* 1L platinum ditelluride/antimony (0001): ML-r2SCAN+rVV10 ideal work of separation (unrelaxed) 0.31 J/m^2
* 1L α-In2Se3 (octahedral indium down)/palladium ditelluride: ML-r2SCAN+rVV10 ideal work of separation (unrelaxed) 0.33 J/m^2
* 1L tungsten diselenide/titanium diselenide: ML-r2SCAN+rVV10 ideal work of separation (unrelaxed) 0.29 J/m^2
* 1L tin monosulfide/zinc (0001): ML-r2SCAN+rVV10 ideal work of separation (unrelaxed) 0.54 J/m^2
* 1L antimony telluride/osmium (10-10): ML-r2SCAN+rVV10 ideal work of separation (unrelaxed) 3.36 J/m^2
* 1L titanium trisulfide/purple plague (111): ML-r2SCAN+rVV10 ideal work of separation (unrelaxed) 1.66 J/m^2
* monolayer PtS2 on Ru(10-10): ML-r2SCAN+rVV10 ideal work of separation (unrelaxed) 3.37 J/m^2
* 1L zirconium trisulfide/copper (111): ML-r2SCAN+rVV10 ideal work of separation (unrelaxed) 1.50 J/m^2
* 1L zirconium nitride chloride/Td-WTe2: ML-r2SCAN+rVV10 ideal work of separation (unrelaxed) 0.22 J/m^2
* monolayer h-BN on TiC(100): ML-r2SCAN+rVV10 ideal work of separation (unrelaxed) 0.40 J/m^2
* monolayer MoSSe (S side down) on IrO2(110): ML-r2SCAN+rVV10 ideal work of separation (unrelaxed) 0.52 J/m^2
* 1L hafnium disulfide/chromium (100): ML-r2SCAN+rVV10 ideal work of separation (unrelaxed) 3.32 J/m^2
* monolayer SnS on Zn(10-10): ML-r2SCAN+rVV10 ideal work of separation (unrelaxed) 0.52 J/m^2
* monolayer ZrS3 on Ti(10-11): ML-r2SCAN+rVV10 ideal work of separation (unrelaxed) 6.76 J/m^2
* 1L indium monoselenide/iridium (110): ML-r2SCAN+rVV10 ideal work of separation (unrelaxed) 2.06 J/m^2